Approximate values from a learned model for possibly hypothetical materials.

Calculations on monoclinic ScTaMn2W2O10 (Cm) with ML-r2SCAN+U yield a bulk modulus B_0 of 176 GPa.
With ML-r2SCAN+U, we obtain for NaTcFe2(PO4)3·2H2O (C2/c) a bulk modulus B_0 of 87 GPa.
With ML-r²SCAN, we obtain for orthorhombic MgZr5Ir6 (Immm) a bulk modulus B_0 of 195 GPa.
With ML-r²SCAN, we obtain for monoclinic Ba2Pd2Sn (C2/c) a bulk modulus B_0 of 48.0 GPa.
Calculations on tetragonal CaLa4Pd5 (P4/mmm) with ML-r²SCAN yield a bulk modulus B_0 of 70 GPa.
Calculations on rhombohedral Dy12Ga5Co4Pt2 (R-3m) with ML-r²SCAN yield a bulk modulus B_0 of 76 GPa.
Calculations on orthorhombic IrPb6O6 (Imm2) with ML-r2SCAN+rVV10 yield a bulk modulus B_0 of 37.4 GPa.
With ML-r²SCAN, we obtain for CsRh3O6 (P41) a bulk modulus B_0 of 87 GPa.